compound, space group, system, functional, specific surface energy [J/m^2]
RaSrZrSnO6, F-43m, (211) surface, ML-r2SCAN, 1.44